Source of all values: a machine-learned model estimating the named method's output, not calculations or measurements. Some random noise has been added.

Turning to the Sb(0001)/C-ended ζ-Fe2N-type W2C(110) stack with C at a dose of 4.2e14 cm^-2 between the layers (remark: this method has passed no lab check, and failed one on pairs that react), the surrogate r2SCAN+rVV10 relaxed work of separation (cost per unit area of detaching the film, with the impurity on the more favourable face) amounts to 1.08 J m⁻².
The entry for a selenium-for-oxygen substitution adjacent to a gold interstitial in α-quartz GeO2 (P3_121, no. 152) records the surrogate HSE06 hybrid DFT complex binding energy (isolated defects minus complex) for neutral defects as about -0.3 eV.
According to surrogate HSE06 hybrid DFT, the Eb for neutral defects (energy cost of separating the pair) for the Mo-Si pair (MoB–SiAs) in cubic BAs equals about 0.61 eV.
Surrogate HSE06 hybrid DFT attachment energy (one extra neutral interstitial joining a neutral cluster, positive if bound) for the complex formed when interstitial W joins the Sb2V complex in diamond cubic elemental silicon (Fd3̄m, No. 227): about 2.67 eV.
We consider a single Al interstitial at the Nb3Ga/Si(111) interface (remark: an idealized interface), for which the surrogate r2SCAN meta-GGA minimum segregation energy (interface minus semiconductor interior, at the most favourable site) is about -2.9 eV.
As for a single Bi atom replacing Si at the interface between amorphous Hf0.6Mg0.4O1.6 and Si(001) (remark: an idealized interface; a learned potential made the glass), the best-site segregation energy (interface minus semiconductor interior) with surrogate r2SCAN meta-GGA comes out at about -0.2 eV.
[surrogate r2SCAN meta-GGA] The film-substrate work of separation (including relaxation, with the impurity remaining on the surface where it is more stable) for Rh(001) on delafossite-type PdCoO2(01-12) with a sheet density of 4.6e14 C atoms per cm² where the two meet (remark: not checked against measurements) is 1.48 J m⁻².
In the surrogate r2SCAN+rVV10 description of the Cr(110)/rock salt-type NaF(001) junction incorporating 12.8 atoms/nm² of F (remark: this method failed a lab check: a work of adhesion's change between two substrates), the relaxed film-substrate work of separation is about 0.41 J m⁻².
The surrogate HSE06 hybrid DFT E_b (> 0 is attractive) for neutral pair from neutral constituents for Cr on Si's site next to In on Si's site in zinc-blende SiGe (F-43m, an ordered alloy) is 0.8 eV.
At the surrogate HSE06 hybrid DFT level, the binding energy of the complex (isolated defects minus complex) for neutral defects for the vacancy–tungsten complex (V_O–Wᵢ) in rutile tin dioxide is about 1.8 eV.
Checked the surrogate r2SCAN meta-GGA solute segregation energy (energy with the dopant at its preferred interface site less that with it in the semiconductor) for a single N interstitial at the interface between Gd3Si5 (AlB2 type with ordered vacancies) and Si(110) (remark: an idealized interface) and got -2.9 eV.
If you need the interface segregation energy (referenced to the dopant inside the semiconductor, negative if the best interface site attracts it) for S at a site normally held by Ge at an interface site in the AuZn (relaxed from COD 1510322)/Ge(001) stack (remark: an idealized interface), surrogate r2SCAN meta-GGA gives -2.73 eV.
With surrogate r2SCAN meta-GGA, the dopant segregation energy for interstitial W at the interface that Si(111) forms with Ir (fcc) (remark: an idealized interface) is about -2.5 eV.
With the surrogate r2SCAN+rVV10 functional, the interfacial work of separation (both surfaces relaxed, impurity retained by the one that binds it more strongly) for an interface holding an amount of P equivalent to 1/2 ML between Ag(111) and molybdenum disilicide-type WSi2(001) (remark: this method has passed no lab check, and failed one on pairs that react) works out to 1.00 J m⁻².
Estimated bulk-to-interface segregation energy for the Fe interstitial sitting between the Re film and the Ge(001) surface (remark: an idealized interface) (surrogate r2SCAN meta-GGA): -2.70 eV.
